These calculated values have been blurred a little, so none is exact

[approximate HSE06 hybrid DFT] hexagonal La2O3 (P-3m1), Ge on La's site next to interstitial O: binding energy (positive if they attract) (between neutral defects) = 1.17 eV